Estimates, from a fitted model

Columns: ML-estimated Young's modulus [GPa]; ML-estimated atomic volume [Å³]; ML-estimated modulus of compression [GPa]; ML-estimated formation enthalpy [eV/atom]
Te₂P₂O is 29.9 24.8 19 -0.36
copper vanadium titanium nitride Cu₂V₂Ti₃N is 218 13.15 180 -0.56
Pd5MgP is 162 14.88 150 -0.60
CrTaS4 is 77 18.54 48 -1.04
N₀.₉Si₀.₁ is 19.8 16.27 13 0.46
Ag-Pt compound Ag₃Pt₈ is 182 15.28 220 0.02
Pr-Zr-Co compound PrZrCo is 58 22.1 66 -0.19
Nb-Co compound Nb₂Co is 181 15.48 200 -0.13
Sn3.25Ge0.75SeS3 [Pnma] is 45.5 24.4 36 -0.47
Co3.5Ni0.95Si0.5 is 218 10.97 190 -0.18
Zr-Fe-Bi compound ZrFeBi is 132 19.91 100 -0.33
TiTaCN is 471 10.33 320 -1.27
Ti-V compound TiV₂ is 82 15.28 140 -0.04
NbPd is 216 15.95 200 -0.32
Mn-Ga compound Mn₀.₉₅Ga₀.₀₅ is 182 12.49 130 -0.06
CsCaSi₂AsO₆ is 78 15.95 55 -2.72